compound & theory & remark & formation energy per atom [eV per atom] \\
\hline
amorphous Ge–Sb–Te (10 at.% Ge, 24 at.% Sb and 66 at.% Te) & ML-r²SCAN+rVV10 & a learned potential made the glass & 0.03 \\
amorphous lanthanum aluminum hafnium silicon oxide (Al/(La+Al+Hf+Si) = 0.26, Hf/(La+Al+Hf+Si) = 0.25, Si/(La+Al+Hf+Si) = 0.21) & ML-r²SCAN+rVV10 & a learned potential made the glass & -3.48 \\
amorphous tantalum silicon germanium oxide (Si/(Ta+Si+Ge) = 0.27, Ge/(Ta+Si+Ge) = 0.07) & ML-r²SCAN+rVV10 & a learned potential made the glass & -2.92 \\
amorphous Sn–Al–Ge–S (84 at.% Sn, 3 at.% Al, 2 at.% Ge and 11 at.% S) & ML-r²SCAN+rVV10 & a learned potential made the glass & 0.04 \\
amorphous Sn–Ge–Se (46 at.% Sn, 8 at.% Ge and 46 at.% Se) & ML-r²SCAN+rVV10 & a learned potential made the glass & -0.20 \\
amorphous Ge47Te28Se25 & ML-r²SCAN+rVV10 & a learned potential made the glass & -0.02 \\
amorphous Hf62Na28Al10 & ML-r²SCAN & a learned potential made the glass & 0.18 \\
amorphous Ge–Sb–Se (19 at.% Ge, 23 at.% Sb and 58 at.% Se) & ML-r²SCAN+rVV10 & a learned potential made the glass & -0.17 \\
amorphous Zr35Se29Te36 & ML-r²SCAN+rVV10 & a learned potential made the glass & -0.86 \\
amorphous Ge–As–Te–Se (13 at.% Ge, 41 at.% As, 22 at.% Te and 24 at.% Se) & ML-r²SCAN+rVV10 & a learned potential made the glass & 0.02 \\
amorphous SiLuBON (19.5 at.% Si, 8.8 at.% Lu, 8.5 at.% B, 59.4 at.% O and 3.8 at.% N) & ML-r²SCAN+rVV10 & a learned potential made the glass & -2.92 \\
amorphous Si35Y34Ti31 oxide & ML-r²SCAN+rVV10 & a learned potential made the glass & -3.40 \\
amorphous La56Y44 oxynitride with 30% N & ML-r²SCAN+rVV10 & a learned potential made the glass & -2.97 \\
amorphous germanium yttrium oxide (Y/(Ge+Y) = 0.16) & ML-r²SCAN+rVV10 & a learned potential made the glass & -2.02 \\
amorphous Sb–N (94 at.% Sb and 6 at.% N, 2.351 g/cc) & ML-r²SCAN+rVV10 & a learned potential made the glass & 0.25 \\
amorphous AlHfSiON (22.5 at.% Al, 12.3 at.% Hf, 6.1 at.% Si, 36 at.% O and 23 at.% N) & ML-r²SCAN+rVV10 & a learned potential made the glass & -2.53 \\
amorphous Al–Te–Se (57 at.% Al, 14 at.% Te and 29 at.% Se) & ML-r²SCAN+rVV10 & a learned potential made the glass & -0.53 \\
amorphous bismuth zirconium oxide (Zr/(Bi+Zr) = 0.15) & ML-r²SCAN+rVV10 & a learned potential made the glass & -1.70 \\
amorphous In33Zn30Ga25W12 oxide & ML-r²SCAN+rVV10 & a learned potential made the glass & -1.87 \\
amorphous La35Ti28Te27Al10 oxide & ML-r²SCAN+rVV10 & a learned potential made the glass & -2.87 \\
amorphous tantalum yttrium oxide (Y/(Ta+Y) = 0.37) & ML-r²SCAN+rVV10 & a learned potential made the glass & -3.35 \\
amorphous indium silicon gallium oxide (Si/(In+Si+Ga) = 0.38, Ga/(In+Si+Ga) = 0.07) & ML-r²SCAN+rVV10 & a learned potential made the glass & -2.28 \\
amorphous La41Hf39Ti20 oxide & ML-r²SCAN+rVV10 & a learned potential made the glass & -3.70 \\
Co–Hf–Fe–P glass (53 at.% Co, 20 at.% Hf, 7 at.% Fe and 20 at.% P) & ML-r²SCAN & a learned potential made the glass & -0.39 \\